Estimates from a network trained on simulations for known or invented materials (not calculations).

Within ML-DFT (r2SCAN), an AuRbS(103) slab (space group I4/mmm) is found to have a specific surface energy of 0.26 J/m^2.
Within ML-DFT (r2SCAN), PbGaF5 (space group I4/m) is found to have a formation energy per atom of -2.76 eV per atom.
Within ML-HSE06 on a learned potential's paths, Ti migration by the vacancy mechanism in In2Ti2O7 (space group C2/m) (charge: 2, path: the easiest) is found to have a diffusion barrier of 1.80 eV.
Within ML-DFT (r2SCAN), VZr$_{6}$Y$_{17}$O$_{36}$ (space group P1) is found to have a formation energy per atom of -3.67 eV per atom.
Within ML-DFT (r2SCAN), a-Si$_{27.8}$Al$_{11.4}$O$_{37.1}$N$_{23.7}$ (remark: a learned potential made the glass) is found to have a total dielectric constant (electronic + ionic) of 6.89.
cubic rubidium fluoride (100) on top of cubic germanium(111) was studied in ML-r2SCAN+rVV10 (remark: this method failed a lab check), where its work per unit area to separate the interface into two free surfaces equals 0.34 J/m^2.
FeZnON (space group Pmn2$_{1}$) was studied in ML-r2SCAN+rVV10, where its formation energy per atom equals -0.82 eV per atom.
Within ML-r2SCAN with HSE06 band edges, the point defect P$_{\mathrm{Si}}$ in SnPt$_{2}$Ti$_{2}$Si (space group Pm) (Δμ at the growth limit of lowest defect ΔH$_{f}$) (remark: further charges may be stable) is found to have a defect formation enthalpy with the Fermi energy at midgap of 0.49 eV.
a MoTaV(31-5) slab (space group C2/m) was studied in ML-DFT (r2SCAN), where its specific surface energy equals 2.86 J/m^2.
Rh$_{2}$Ti (space group Cmmm) was studied in ML-DFT (r2SCAN), where its free-carrier plasma frequency equals 4.53 eV.
Within ML-r2SCAN+rVV10 with HSE06 band edges, monolayer h-BN on Y(0001) (remark: this method failed a lab check) is found to have a Schottky barrier height for electrons of 1.44 eV.
Within ML-r2SCAN+rVV10, Nb$_{3}$MnTe$_{6}$ in bilayer form (remark: this method failed a lab check) is found to have an energy per unit area required to separate the layers of 0.363 J/m^2.